{"formula": "Cu(111) bonded to Ti-terminated Ti2AlC(0001)", "xc": "ML-r²SCAN+rVV10", "remark": "this method failed a lab check", "interfacial work of separation [J/m^2]": 4.30}
{"formula": "C4H7CdNO5", "sg": "P2_1/c", "xc": "ML-r²SCAN+rVV10 and HSE06", "optical permittivity ε_opt": 2.54}
{"formula": "Cs9K3Na2Sn4Bi6 (1 1 1)", "sg": "P4/mmm", "xc": "ML-r²SCAN", "surface formation energy [J/m^2]": 0.20}
{"formula": "beryllium selenide", "sg": "P6_3mc", "xc": "ML-HSE06", "optical permittivity ε_opt": 5.54}
{"formula": "Sc6Co5SbAs5", "sg": "Pm", "xc": "ML-r²SCAN", "free-carrier plasma frequency [eV]": 1.46}
{"formula": "Sr2ZnO3 (3 1 0)", "sg": "Cmc2_1", "xc": "ML-r²SCAN", "ionisation energy [eV]": 3.64}
{"formula": "interface of BaTi0.5Ge0.5O3 with La0.5Bi0.5LuO3, (001) orientation, at the in-plane lattice constant of SrTiO3", "xc": "an ML model of a dielectric-dependent hybrid + spin-orbit coupling", "remark": "this method failed a lab check", "conduction band offset of La0.5Bi0.5LuO3 with respect to BaTi0.5Ge0.5O3 [eV]": 0.59}
{"formula": "largely disordered Zr3Zn in contact with Al2O3, interfacial oxygen 4.5 nm⁻²", "xc": "ML-r²SCAN", "remark": "a learned potential made the glass; this method failed a lab check", "metal gate effective work function [eV]": 3.65}